- MgB2 on c-BN(001): ML-r2SCAN with HSE06 band edges (remark: this method failed a lab check) Φ_Bn 3.04 eV
- HgCdTe (Hg fraction 0.6875)–CdMgTe (Cd fraction 0.5625) heterointerface (substrate: CdTe(001)): ML-HSE06+SOC (remark: this method failed a lab check) conduction band lineup (second layer measured from the first layer) 1.23 eV
- Ca₂CdS₃ in #164: ML-r2SCAN and r2SCAN+rVV10 static dielectric constant κ 14.6
- InGa₂Se₃S(133̄) surface in #9, from the bulk band edges: ML-r2SCAN+rVV10 ionization energy 6.08 eV
- Ca8Mg6In5Cu2Pd2 in P3m1: ML-r2SCAN shear modulus of elasticity 23.4 GPa
- LuTe₃ (2L): ML-r2SCAN+rVV10 (remark: this method failed a lab check) W_sep 0.391 J/m²
- KRb₃Cu₂Br₄Cl₄ in #119: ML-r2SCAN+U+rVV10 predicted bandgap 0.54 eV
- Sr₇Ba₂₅O₃₂ in #166: ML-r2SCAN predicted bandgap 2.47 eV
- tetragonal CuAl₂(101)/trigonal Si₃N₄(101̄0): ML-r2SCAN+rVV10 with HSE06 band edges (remark: this method failed a lab check) Φ_Bn 3.85 eV
- Te₀.₈₅S₀.₁₅ glass: ML-r2SCAN+rVV10 (remark: a learned potential made the glass) Young's modulus 18.6 GPa
- Y₀.₅Nb₀.₂₉Al₀.₂₁O₁.₇₉ glass: ML-r2SCAN with HSE06's shift (remark: a learned potential made the glass; this method failed a lab check) predicted optical band gap (Tauc) 4.58 eV
- amorphous Fe51W9B20Ta20: ML-r2SCAN (remark: a learned potential made the glass) dens. 11.50 g cm⁻³
- Ir(001)/NaCl(001) stack: ML-r2SCAN+rVV10 (remark: this method failed a lab check) ideal work of separation 0.55 J/m²
- CuPd(110) on LiAlO2(100) (γ-LiAlO2 structure): ML-r2SCAN+rVV10 (remark: this method failed a lab check) ideal work of separation 0.68 J/m²
- CaNi₂AsN in #63: ML-r2SCAN predicted bandgap 0.00 eV
- cubic ThTe(110)/tetragonal SnO₂(100): ML-r2SCAN+rVV10 with HSE06 band edges (remark: this method failed a lab check) Φ_Bn -0.68 eV